Ti2Si (space group Fddd)
functional: ML-DFT (r2SCAN)
predicted energy band gap: 0.00 eV

Al26MoLiP26 (01-2) (space group P-1)
functional: ML-r²SCAN+rVV10
IP: 5.02 eV